| formula | functional | remark | result |
|---|---|---|---|
| AlP(110)/MgTe(10-10) heterointerface | ML-r²SCAN+rVV10 with HSE06 band edges | - | barrier height for holes going from AlP to MgTe -0.15 eV |
| PtTe on Si(110), with segregated In | ML-r²SCAN with HSE06 band edges | this method failed a lab check | electron Schottky barrier 0.68 eV |